- Ga₂MgSiAs₄ (I4̄2m, No. 121), Li at the Mg position: ML-r²SCAN with HSE06 band edges (remark: further charges may be stable) transition level above valence band (0/-1) 0.05 eV